Output of a DFT surrogate for known or invented materials (not calculations):

monoclinic Na3SiO4 [P2/c, monoclinic], V_O^{×} defect, O-rich
functional: ML-r²SCAN+rVV10
E_f: 0.85 eV

rhombohedral YBi3Ti4O14 [R-3m, rhombohedral], V_O^{×} defect, O-rich
functional: ML-DFT (r2SCAN)
E_f: 4.06 eV

a-SiO2/(Sr,Te)Ox/a-HfO2 (Sr:Te = 75:25 in the interlayer)
functional: ML-DFT (r2SCAN)
remark: a learned potential made the glass; this method failed a lab check; the HfO2 is largely crystalline
ΔVth: -1.024 V

nickel containing dissolved bismuth at 700 kelvin
functional: ML-DFT (r2SCAN)
grain boundary segregation free energy: -1.15 eV

orthorhombic Cs2Ce2Te5 [Cmce, orthorhombic], Tb_Cs defect, in the growth that favours it most
functional: ML-r²SCAN with HSE06 band edges
remark: further charges may be stable
defect formation energy at mid-gap: 1.19 eV

rhombohedral V2AlB6 [R3m, rhombohedral]
functional: ML-DFT (r2SCAN)
formation energy: -0.49 eV/atom

HgBeTe2 [Pmc21], temperature: 300
functional: ML-r²SCAN+rVV10
isotropic average of the lattice thermal conductivity tensor at 300 K without isotopic disorder (phonon Boltzmann equation, r2SCAN meta-GGA): 2.06 W/m-K

tetragonal ZrTiIr [I4mm, tetragonal], (100) surface
functional: ML-DFT (r2SCAN)
specific surface energy: 2.14 J m-2

trigonal Li5Br4Cl [P3m1, trigonal]
functional: ML-r²SCAN+rVV10
estimated energy gap: 5.32 eV

triclinic Li3Mg6Sb7P21 [P-1, triclinic]
functional: ML-r²SCAN+rVV10
remark: without LO-TO splitting
highest phonon wavenumber at q = 0 (without LO–TO splitting): 469 1/cm

amorphous Si0.37B0.25Al0.22La0.16O0.333N0.901
functional: ML-r²SCAN+rVV10
remark: a learned potential made the glass
mass per unit volume: 3.62 g/cm^3

amorphous 74ZrO2·21.9HfO2·4.2La2O3
functional: ML-r²SCAN with HSE06's shift
remark: a learned potential made the glass; this method failed a lab check
estimated optical band gap Eg from the Tauc plot: 5.16 eV

orthorhombic CsInF4 [Cmcm, orthorhombic], (010) surface, from the bulk band edges
functional: ML-hybrid DFT (HSE06)
ionization potential (IP): 7.99 eV

monoclinic NaLiNb6O16 [Cm, monoclinic]
functional: ML-DFT (r2SCAN)
remark: without LO-TO splitting
highest phonon wavenumber at q = 0 (without LO–TO splitting): 937 1/cm

tetragonal TiPd3Pt4 [I4/mmm, tetragonal]
functional: ML-DFT (r2SCAN)
shear modulus G: 81 GPa

triclinic MgSn2O5 [P-1, triclinic], Al_Mg defect
functional: ML-hybrid DFT (HSE06)
remark: further charges may be stable
ε(+/0) − Ev: 3.48 eV

RuAl (100) (Pm-3m)/TeO3 (10-11) (R-3c)
functional: ML-r²SCAN+rVV10 with HSE06 band edges
remark: this method failed a lab check
n-type Schottky barrier: -0.36 eV

Mg3SbO2N2 [P4/mmm]
functional: ML-DFT (r2SCAN)
shear modulus G: 113 GPa

Mg0.5Cd0.5Te/Cd0.875Hg0.125Te interface, (001) orientation, at the in-plane lattice constant of CdTe
functional: ML-HSE06 + SOC
remark: this method failed a lab check
conduction band offset of Hg0.125Cd0.875Te with respect to Cd0.5Mg0.5Te: -0.65 eV

Nb [Im-3m], dilute Ag solute
functional: ML-DFT (r2SCAN)
solution energy relative to the elemental solute: 0.70 eV

amorphous Al61Zr27Hf12 oxynitride with 28% N
functional: ML-r²SCAN with HSE06's shift
remark: a learned potential made the glass; this method failed a lab check
estimated optical band gap Eg from the Tauc plot: 3.97 eV

orthorhombic Al3Ga [Pmma, orthorhombic], (100) surface
functional: ML-DFT (r2SCAN)
specific surface energy: 0.81 J m-2

amorphous Ge13As12S75
functional: ML-r²SCAN+D3
remark: a learned potential made the glass
estimated bandgap without tail states: 2.36 eV

monoclinic BaSO3 [Pm, monoclinic], (10-1) surface
functional: ML-r²SCAN+U
ionization potential (IP): 5.71 eV